Machine-learning estimates, not calculations

4H-SiC, Au substituting Si and migrating via a Si vacancy in the +1 charge state by ML-predicted r2SCAN -> diffusion barrier 3.93 eV
monoclinic HfO2, Cd on Hf's site next to interstitial Na by ML-HSE06 -> binding energy (positive if they attract) (between neutral defects) 5.14 eV
α-Al2O3 (R-3c), Ti on Al's site next to interstitial F by ML-estimated HSE06 (remark: shallow levels aren't counted) -> transition level above valence band (+1/0) 1.08 eV
monoclinic ZrO2, complex of an O vacancy and a C interstitial by estimated HSE06 -> binding energy when E_F lies at the conduction band's bottom 1.23 eV
wurtzite GaN (P63mc), single Ti atom replacing Ga paired with the Ag-on-Ga substitution at nearest-neighbour distance by ML-HSE06 -> binding energy in the neutral charge state 2.69 eV
diamond cubic Si (Fd-3m), Sb_Si-Li_i complex by ML-predicted HSE06 -> Fermi-level-dependent binding energy at mid-gap -0.4 eV